Machine-learning estimates, not calculations

ML-predicted DFT-HSE06 run on alumina (Al2O3) [R-3c], Mg_i migration, corundum, net charge 0 finished: migration barrier = 1.69 eV
estimated DFT-HSE06 run on monoclinic HfO2 [P21/c], Sc on Hf's site next to interstitial N (remark: shallow levels aren't counted) finished: E(-2/-4) - E_VBM = 3.94 eV
estimated DFT-r2SCAN run on silicon carbide (SiC) [F-43m], Nb_i migration, 3C, triply positive finished: migration barrier = 2.31 eV
ML-DFT-r2SCAN run on silicon (Si), diffusion of the Mg_Si-V_Si complex, singly negative finished: migration barrier = 1.85 eV